Approximate values from a learned model for known or invented materials (not first-principles results).

Q: What does ML-r²SCAN+rVV10 give for Bi$_{2}$TeO$_{5}$(100) (Aem2) on a GaSb(100) (F$\bar{4}$3m) substrate?
A: The closest atomic contact across the interface is 1.95 Å.

Q: What does ML-r²SCAN+rVV10 give for HfW$_{2}$(110) (Fd$\bar{3}$m) on an AgAlTe$_{2}$(101) (I$\bar{4}$2d) substrate?
A: The closest atomic contact across the interface is 2.62 Å.

Q: What does ML-r²SCAN+rVV10 give for HfSiO$_{4}$(101) (I4$_{1}$/amd) on a B$_{6}$P(10$\bar{1}$1) (R$\bar{3}$m) substrate?
A: The closest atomic contact across the interface is 1.50 Å.

Task: estimate the ML-r²SCAN+rVV10 result for Pm-3m YMg(100) on Pmc21 AlGaN2(100) [wurtzite (11-20)].
Answer: closest atomic contact across the interface 2.22 Å

Task: estimate the ML-r²SCAN+rVV10 result for Ru(0001) (P6$_{3}$/mmc) on a MoZrO$_{4}$(110) (P$\bar{1}$) [baddeleyite (110)] substrate.
Answer: closest atomic contact across the interface 2.02 Å

Q: What does ML-r²SCAN+rVV10 give for KSnAs(10$\bar{1}$0) (P6$_{3}$mc) on a RbLuS$_{2}$(0001) (R$\bar{3}$m) substrate?
A: The closest atomic contact across the interface is 3.10 Å.

Task: estimate the ML-r²SCAN+rVV10 result for MoO$_{2}$(100) (P4$_{2}$/mnm) on a WB$_{2}$(0001) (P6$_{3}$/mmc) substrate.
Answer: closest atomic contact across the interface 2.00 Å

Q: What does ML-r²SCAN+rVV10 give for Ca$_{5}$P$_{3}$O$_{12}$F(0001) (P6$_{3}$/m) on a Ta$_{3}$Al$_{2}$C(100) (P4$_{1}$32) substrate?
A: The closest atomic contact across the interface is 1.94 Å.